KMnFeF6 (P42nm) by ML-r2SCAN+U -> effective mass of electrons along the crystallographic c axis 34 mₑ
amorphous Ga67Sn33 oxide by ML-r2SCAN+rVV10 (remark: a learned potential made the glass) -> average cation coordination number 5.09